Machine-learning estimates, not calculations

orthorhombic Rb2Se3 (010) covered by L12 ThRh3 (100)
functional: estimated r2SCAN+rVV10
remark: this method failed a lab check: work of separation
interface separation energy: 2.1 J/m^2

Fd-3m Bi2Ir2O7(111) on P21/m Ir4Si5(10-1)
functional: estimated r2SCAN+rVV10
interface separation energy: 2.4 J/m^2

Immm Nb3B4(001) on Cmcm CaTi2O4(010)
functional: estimated r2SCAN+rVV10
interface separation energy: 3.88 J/m^2

Rh (111)/Mo-ended cubic perovskite-structured SrMoO3 (001)
functional: estimated r2SCAN+rVV10
remark: this method has passed no lab check, and failed one on pairs that react
work of interfacial separation per unit area: 2.81 J/m^2

P6/mmm YCu5(10-10) on F-43m LiZnN(110)
functional: estimated r2SCAN+rVV10
remark: this method failed a lab check: work of separation
interface separation energy: 2.36 J/m^2

Zn (0001)/Ga-ended 211 MAX-structured Ti2GaC (0001)
functional: estimated r2SCAN+rVV10
remark: this method has passed no lab check, and failed one on pairs that react
work of interfacial separation per unit area: 1.72 J/m^2

tetragonal FePt (001) covered by CrSi2-type NbGe2 (10-11)
functional: estimated r2SCAN+rVV10
interface separation energy: 4.1 J/m^2

Pnma LaRhO3(100) on P-4m2 Ga2AsP(112) [zincblende (110)]
functional: estimated r2SCAN+rVV10
interface separation energy: 1.93 J/m^2

tetragonal HfH2 (112) covered by hexagonal Nb3S4 (10-10)
functional: estimated r2SCAN+rVV10
interface separation energy: 2.54 J/m^2

tetragonal Zr5Te4 (110) covered by cubic Ca (110)
functional: estimated r2SCAN+rVV10
interface separation energy: 1.08 J/m^2

cubic HfB12 (110) covered by cubic LuRh2 (110)
functional: estimated r2SCAN+rVV10
interface separation energy: 5.26 J/m^2

cubic CsCl (100) covered by orthorhombic SiS2 (010)
functional: estimated r2SCAN+rVV10
interface separation energy: 0.26 J/m^2